Estimates from a network trained on simulations.

## MgCa3O4 [P-43m, no. 215]
ML-DFT-r2SCAN results
electronic dielectric permittivity εel (r2SCAN meta-GGA): 3.0